## C12H9Cl3INO (P-1, No. 2)
ML-HSE06, of the electrons alone, at long wavelengths results
optical refractive index: 1.72

## NaGeO (P213, No. 198)
ML-DFT-r2SCAN results
electron polaron binding energy: 59 meV